A machine-learned model estimated all of the following values to approximate the stated functional; they are not calculations or measurements. Some random noise has been added.

If you need the binding energy for the 1NN complex of Sr at a site normally held by Ge with the Hf interstitial in rutile GeO2 (remark: all defects neutral), ML-predicted HSE06 gives 5.8 eV.
Next is interstitial Pt with an extra Hf atom between lattice sites as its nearest neighbour in InP, where ML-predicted HSE06 puts the pair binding energy (neutral charge states, negative if unbound) at about 1.3 eV.
For the defect-defect binding energy of interstitial Hf directly beside the S_i defect in monoclinic HfO2 (remark: all defects neutral), ML-predicted HSE06 yields 5.65 eV.
For a system consisting of O at an interstitial site next to H substituting for O in rutile TiO2 (remark: all defects neutral), the ML-predicted HSE06 pair binding energy is about 4.01 eV.
In ML-predicted HSE06, the neutral complex binding energy associated with the Sr_In substitutional defect next to As at a site normally held by In in bixbyite In2O3 is 2.91 eV.
In ML-predicted HSE06, the neutral-pair binding energy associated with a single Fe interstitial paired with Zn at a site normally held by Ge at nearest-neighbour distance in GeO2 (P3121) is 6.47 eV.
Evaluating the neutral-state binding energy for Nb occupying one Zn site and the Si_O substitutional defect side by side in wurtzite ZnO with ML-predicted HSE06 gives 1.7 eV.
Note on the O_P substitutional defect directly beside an interstitial vanadium atom in GaP: pair stabilization energy (energy saved by combining two neutral defects into a neutral complex) with ML-predicted HSE06 is 1.23 eV.
In ML-predicted HSE06, the defect-pair binding energy associated with the 1NN complex of the Al adatom with Si on the Mo sublattice in monolayer MoTe2 (remark: all defects neutral) is 2.6 eV.
System: the product of the S interstitial falling into the V_Sc defect in bixbyite Sc2O3 (remark: all defects neutral); functional: ML-predicted HSE06; binding energy: 6.30 eV.
